README: all listed values are machine-learned estimates of what the stated method would give and should not be cited as calculations or measurements. Some random noise has been added.

Modelling Be occupying one Si site at the boundary between Si(110) and a film of ErBi (remark: an idealized interface) with ML-estimated r2SCAN, one finds that the segregation energy (negative when the best interface site is more stable than a site inside the semiconductor) is -1.55 eV.
The ML-estimated HSE06 data give the pairwise binding energy for the nearest-neighbour pair of an interstitial Mo atom and the Pt_Zn substitutional defect in zinc-blende ZnTe (remark: all defects neutral) as 2.11 eV.
Within ML-estimated HSE06, the defect binding energy (pair and separate parts all uncharged, positive means bound) for the V_Ge defect immediately neighbouring one N atom in place of a host Si atom in SiGe, ordered as zinc blende (the real alloy is random) comes to 1.3 eV.
ML-estimated r2SCAN predicts the segregation energy (negative when the best interface site is more stable than a site inside the semiconductor) for one W atom in an interstitial position at the Ca5Ge3/Si(001) interface (remark: an idealized interface) to be about -1.98 eV.
The table lists the ML-estimated HSE06 defect-pair binding energy for the C_Ge substitutional defect with the Li-on-Ge substitution as its nearest neighbour in germanium (remark: all defects neutral) as 0.9 eV.
Property: association energy (energy released on pairing, with all species neutral); system: the nearest-neighbour configuration of Ni at a site normally held by Mo and Pd substituting for Mo in monolayer MoSe2; ML-estimated HSE06 value: about 2.00 eV.
We report the ML-estimated HSE06 binding energy (drop in energy from two distant neutral defects to one neutral pair) for the nearest-neighbour configuration of a single Sr atom replacing Ge and a single Ni atom replacing Ge in germanium as 1.8 eV.
For the pair binding energy (neutral charge states, negative if unbound) for substitutional Au immediately neighbouring Pd on the Si sublattice in silicon, the ML-estimated HSE06 value is 0.7 eV.
Next is an interface holding a sheet density of 6.9e14 Cr atoms per cm² between Ag(001) and V-ended cubic perovskite-type SrVO3(001) (remark: this method has passed no lab check, and failed one on pairs that react), where ML-estimated r2SCAN+rVV10 puts the work of separation at 1.8 J/m².
Next is the Ag interstitial immediately neighbouring substitutional Co on the La site in rhombohedral LaAlO3, where ML-estimated HSE06 puts the binding energy (cost of moving the two defects far apart, all species neutral) at 4.9 eV.
As for the interface between Bi(0001) and rock salt-type VC(001) containing 9.7e14 C atoms per square centimetre (remark: this method has passed no lab check, and failed one on pairs that react), the film-substrate work of separation (including relaxation, with the impurity remaining on the surface where it is more stable) with ML-estimated r2SCAN+rVV10 comes out at 0.5 J/m².
The binding energy for the Ga_Si substitutional defect and Ca substituting for Si in adjacent positions in the Si lattice (remark: all defects neutral), according to ML-estimated HSE06, is about 1.0 eV.
What does ML-estimated HSE06 give for the complex binding energy (sum of the two neutral formation energies minus that of the neutral pair) of an extra Cu atom between lattice sites immediately neighbouring Br substituting for As in zinc-blende GaAs? 0.1 eV.
